Bi3SbO7 (P-1, #2), H_{i} defect, in the growth that favours it most; ML-r²SCAN with HSE06 band edges (remark: further charges may be stable); energy of formation for net charge -1 with the electron chemical potential at the VBM: 4.02 eV
TmTa3O9 (Pnma, #62), F_{O} defect, in the growth that favours it most; ML-r²SCAN with HSE06 band edges (remark: further charges may be stable); energy of formation for net charge -1 with the electron chemical potential at the VBM: 5.31 eV
SrRe2O4 (Pbcm, #57), Cl_{O} defect, in the growth that favours it most; ML-r²SCAN with HSE06 band edges (remark: further charges may be stable); energy of formation for net charge -1 with the electron chemical potential at the VBM: 4.48 eV
B(SeO3)(OLi) (P-1), Y on B's site, in the growth that favours it most; ML-r²SCAN with HSE06 band edges (remark: further charges may be stable); energy of formation for net charge -1 with the electron chemical potential at the VBM: 7.01 eV
MgGeSe3 (R-3, #148), V_{Mg} defect, in the growth that favours it most; ML-r²SCAN with HSE06 band edges (remark: further charges may be stable); energy of formation for net charge -1 with the electron chemical potential at the VBM: 2.15 eV
Li2CaGeO4 (I-42m), Sb on Ge's site, in the growth that favours it most; ML-r²SCAN with HSE06 band edges (remark: further charges may be stable); energy of formation for net charge -1 with the electron chemical potential at the VBM: 6.05 eV
SiSe2 (P21/c), Mn on Si's site, in the growth that favours it most; ML-r²SCAN+rVV10 with HSE06 band edges (remark: further charges may be stable); energy of formation for net charge -1 with the electron chemical potential at the VBM: 2.36 eV
LiNbO3 (R-3), Nb vacancy, in the growth that favours it most; ML-r²SCAN with HSE06 band edges (remark: further charges may be stable); energy of formation for net charge -1 with the electron chemical potential at the VBM: 7.53 eV
MgCdTe2 (P3m1, #156), Tm_{Cd} defect, in the growth that favours it most; ML-r²SCAN+rVV10 with HSE06 band edges (remark: further charges may be stable); energy of formation for net charge -1 with the electron chemical potential at the VBM: 4.21 eV
Mg3HgS4 (P-43m, #215), Zr_{Mg} defect, in the growth that favours it most; ML-r²SCAN with HSE06 band edges (remark: further charges may be stable); energy of formation for net charge -1 with the electron chemical potential at the VBM: 5.98 eV
TiO2 (C2/m), F on O's site, in the growth that favours it most; ML-r²SCAN with HSE06 band edges (remark: further charges may be stable); energy of formation for net charge -1 with the electron chemical potential at the VBM: 5.22 eV
Ba3Ca2Ge2N6 (P6_3/m, #176), Ba_{Ca} defect, in the growth that favours it most; ML-r²SCAN with HSE06 band edges (remark: further charges may be stable); energy of formation for net charge -1 with the electron chemical potential at the VBM: 3.18 eV